# Neural-network predictions (not calculations)

| Compound | Method | Electron barrier [eV] |
|---|---|---|
| Zn(0001) on LiYF4(112) (scheelite structure) | ML-r²SCAN+rVV10 with HSE06 band edges | 3.82 |
| Zn(0001) on ZrO2-ended BaZrO3(001) (cubic perovskite structure) | ML-r²SCAN+rVV10 with HSE06 band edges | 1.59 |
| GeO₂(110) (rutile structure)/Al₃Sc(111) interface | ML-r²SCAN+rVV10 with HSE06 band edges | 0.42 |
| Li₃PO₄(110) (lithiophosphate structure)/Bi(0001) interface | ML-r²SCAN+rVV10 with HSE06 band edges | 5.10 |
| LiF(110) (rock salt structure)/Sb(0001) interface | ML-r²SCAN+rVV10 with HSE06 band edges | 6.35 |
| LaInO₃(001) (orthorhombic perovskite structure)/Rh(111) interface | ML-r²SCAN+rVV10 with HSE06 band edges | 1.85 |
| Zr-ended SrZrO₃(101) (orthorhombic perovskite structure)/NiAl(110) interface | ML-r²SCAN+rVV10 with HSE06 band edges | 1.90 |
| Li-ended LiAlO₂(101) (γ-LiAlO2 structure)/Pt₃Sn(111) interface | ML-r²SCAN+rVV10 with HSE06 band edges | 3.29 |
| LaAlO₃(101̄4) (rhombohedral perovskite structure)/Re(0001) interface | ML-r²SCAN+rVV10 with HSE06 band edges | 1.54 |
| MgCO₃(101̄4) (calcite structure)/Pt(001) interface | ML-r²SCAN+rVV10 with HSE06 band edges | 3.58 |
| Au(111) on GeO2(100) (rutile structure) | ML-r²SCAN+rVV10 with HSE06 band edges | -0.11 |
| Al(001) on Sr-ended SrHfO3(101) (orthorhombic perovskite structure) | ML-r²SCAN+rVV10 with HSE06 band edges | 1.47 |
| ZnWO₄(010) (wolframite structure)/Pt(001) interface | ML-r²SCAN+rVV10 with HSE06 band edges | 1.19 |
| Y₂SiO₅(1̄11) (X2 oxyorthosilicate structure)/NiAl(110) interface | ML-r²SCAN+rVV10 with HSE06 band edges | 2.72 |
| WO₃(001) (monoclinic tungsten trioxide structure)/Tl(0001) interface | ML-r²SCAN+rVV10 with HSE06 band edges | 0.28 |
| ZrO₂(001) (baddeleyite structure)/Sc(0001) interface | ML-r²SCAN+rVV10 with HSE06 band edges | 0.72 |